Predictions of a model fitted to DFT for known or invented materials (not calculations).

## Pd₄Cu₃H₃ (100) (I4mm)
ML-r2SCAN+rVV10 results
work function φ: 4.83 eV

## BiNb₃O₉ (P2₁/m)
ML-GW (G0W0@r2SCAN) results
estimated electronic band gap: 3.91 eV

## Sr₀.₅Pb₀.₅ZrO₃–PbSnO₃ heterointerface on a (001) BaTiO₃ substrate
an ML model of a dielectric-dependent hybrid with spin–orbit coupling results
remark: this method failed a lab check
E_v(first layer) - E_v(second layer): 0.45 eV

## La3Sn7 on AlGaN2(0001)
ML-r2SCAN with HSE06 band edges results
remark: this method failed a lab check
electron Schottky barrier: 1.52 eV

## monolayer GaSe on Ta(110)
ML-r2SCAN+rVV10 with HSE06 band edges results
remark: this method failed a lab check
electron Schottky barrier: 1.61 eV

## nickel fluoride (P4₂/mnm), Ni vacancy hopping, ion charge: 2, path: the easiest
ML-r2SCAN on a learned potential's paths results
E_mig: 1.27 eV

## HfCoPtZn (F-43m), (210) surface
an ML model of the study of adsorption in HSE06+D4 (starting from r2SCAN+rVV10's structures) results
ΔE_O* (HSE06+D4): -1.72 eV

## Cs₄PbSr₃As₄O₁₂ (P1)
ML-r²SCAN results
electronic dielectric permittivity ε_el (r2SCAN meta-GGA): 3.20